Task: estimate the ML-r²SCAN result for amorphous As64Ta30Ti6 oxynitride with 18% N (remark: a learned potential made the glass).
Answer: estimated bandgap with tail states 2.5 eV